Estimates, from a fitted model

For each compound: ML-estimated bandgap [eV]; ML-estimated modulus of elasticity [gigapascals]; ML-estimated formation energy [eV/atom]
SbSF3 is 3.29, 21.0, -1.76
KPSe2O7 is 4.96, 49.1, -1.64
BiCuCsSe3 is 0.60, 35.0, -0.62
Sr3Bi2SeO9 is 2.83, 83, -2.06
SmBi3O6 is 2.65, 90, -1.85
SiSb2PbSe6 is 1.21, 34.6, -0.37
Cc BaNa(BS2)3 is 3.27, 28.2, -1.05
Ca0.05Sr0.95O is 5.69, 142, -3.08
CuYbSeF is 1.88, 90, -2.17
CoAgGeS4 is 1.70, 60, -0.43
PbBa2C6N6O6 is 4.08, 51, -1.06
Mo0.69Os0.31Se1.7S0.3 is 1.03, 70, -0.54
Al1.26Ga0.74O3 is 6.86, 333, -3.04
P-31c Cr1.96Ga0.04S3 is 1.02, 117, -0.90
KRb3Nb2CuBr10 is 1.12, 22.0, -1.48
P-6m2 Mo0.69W0.31S0.66Se1.34 is 1.69, 88, -0.80
CrS3 is 1.09, 90, -0.63
GdV2AlO8 is 3.25, 135, -2.96
Gd2.1Al1.9S6 is 2.96, 90, -1.86
Ba9Er3Tl4In3O24 is 2.70, 113, -2.50
Cu3Ga2Ge3S2O16 is 3.13, 81, -1.60
Ag3DyK2Te4 is 1.34, 35.1, -0.88
K2.97Cu0.03Ta3B2O12 is 4.18, 164, -2.84
LaBaBO4 is 5.86, 98, -3.37
AlPrTeO6 is 4.66, 185, -2.67
Sr3FeWO7 is 1.54, 138, -2.75
Cu1.73Ni0.27O is 2.40, 34.7, -0.67
Cs2Co3Cl8 is 3.55, 21.5, -1.48
Li2MgGe3S8 is 3.01, 51, -0.88
GdHN is 2.32, 142, -1.24
TlBiTe2.4S0.6 is 0.26, 36.1, -0.23
Te0.7Mo3Se0.3S7I6 is 1.30, 21.2, -0.38